Estimates, from a fitted model

# ML-estimated volume per atom [Å³]; ML-estimated θ_D [K]
Cu0.95InSe2Ag0.05: 24.4 221
Cl3H5N5Ti: 13.27 257
Ca3Co2H5C5N2O12: 11.41 394
Li1.98Na0.02HgO2: 12.72 259
Ba3Al2H12O12: 10.42 369
monoclinic GeS6Sr4 (Cc): 25.0 282
NdZn3Co9Ni24: 11.79 415
Zr2S: 19.01 367